Surrogate-model predictions

Q: What does ML-r²SCAN+rVV10 give for a NbIr3(110)/TaMoN(001) stack?
A: The ideal work of separation is 2.99 J/m².

Task: estimate the ML-r²SCAN+rVV10 result for a ScNiBi(100)/InP(110) stack.
Answer: ideal work of separation 1.41 J/m²

Task: estimate the ML-r²SCAN+rVV10 result for a hexagonal Co(0001)/Ag(111) stack.
Answer: ideal work of separation 2.63 J/m²

Q: What does ML-r²SCAN+rVV10 give for a SrTl(111)/Cu(111) stack?
A: The ideal work of separation is 1.94 J/m².